Surrogate-model predictions

ML-HSE06 gives a chromium interstitial beside a C_Al substitution in alpha-Al2O3 [R-3c] (remark: shallow levels aren't counted) a 0/-1 ionization level above the VBM of 4.99 eV.
ML-estimated HSE06 gives a complex of carbon in place of one germanium atom and a Ge_i interstitial in SiGe, ordered as zinc blende (the real alloy is random) a binding energy of the 0 complex of 1.08 eV.
surrogate HSE06 gives a single Ga atom replacing Si and H substituting for Si side by side in 4H-SiC a complex binding energy for total charge 0 of 0.67 eV.
ML-HSE06 predicts that the -2 state of vacancy-assisted S on O sites (with V_O) in HfSiO4 [I41/amd] (zircon-type) has a migration barrier of 4.51 eV.